* W2MoGa6Cr6Ta3 in C2/m: ML-r²SCAN-L predicted energy gap 0.00 eV
* Zr6MnMg in P4/mmm: ML-r2SCAN meta-GGA predicted energy gap 0.00 eV
* Ir3Ni7Sc18 in R-3: ML-r2SCAN meta-GGA predicted energy gap 0.00 eV
* VNb3MnS9 in P3m1: ML-r2SCAN meta-GGA predicted energy gap 0.00 eV
* Ga5As3Te3 in Pmm2: ML-r2SCAN meta-GGA predicted energy gap 0.25 eV
* PbMgNa2 in P4/nmm: ML-r2SCAN meta-GGA predicted energy gap 0.00 eV
* Hf2V2CN3 in R-3m: ML-r2SCAN meta-GGA predicted energy gap 0.00 eV
* ordered W0.2Mo0.8 in Cmcm: ML-r2SCAN meta-GGA predicted energy gap 0.00 eV
* Mg3Cu12Ni2Pd in Imm2: ML-r2SCAN meta-GGA predicted energy gap 0.00 eV
* Al4FeW in P4/mmm: ML-r2SCAN meta-GGA predicted energy gap 0.00 eV
* Ni3Na2F8 in P4332: ML-r2SCAN meta-GGA predicted energy gap 3.23 eV
* PoSe3 in P21/m: ML-r2SCAN meta-GGA predicted energy gap 0.12 eV